Predictions of a model fitted to DFT for real and hypothetical materials (not first-principles results).

ML-hybrid DFT (HSE06) predicts that Cu₂RaB₆O₁₂ (P1̄) has a heat of formation of -2.29 eV per atom.

ML-DFT (r2SCAN) predicts that In₂NiLi₂S₆ (P312) has a conduction-band effective mass of 1.63 m0.

ML-r2SCAN+rVV10 gives amorphous Nb₂O₅-B₂O₃-Lu₂O₃ (27 mol% B₂O₃ and 24 mol% Lu₂O₃, balance Nb₂O₅) (remark: a learned potential made the glass) a Young modulus of 73 GPa.

ML-DFT (r2SCAN) predicts that a crystalline TiN/HfO₂ stack (remark: a learned potential made the glass) has a rigid work of separation of 1.80 J/m2.

ML-r2SCAN+rVV10 gives the (001) surface of NpSe2Cl2 (C2/m) an ionisation energy of 5.99 eV.

ML-HSE06 on a learned potential's paths predicts that aluminum diffusion via vacancies in WAl₆O₁₂ (R3̄) (ion charge: 3, path: the easiest) has a migration barrier Em of 1.99 eV.

ML-r2SCAN with HSE06 band edges gives Er2Pt on Cd2SeTe(001) (remark: this method failed a lab check; 4f levels left out) an n-type SBH of -0.29 eV.

ML-hybrid DFT (HSE06) gives Ru₂LaSr₃O₉ (P6₃/mmc) a predicted band gap of 1.61 eV.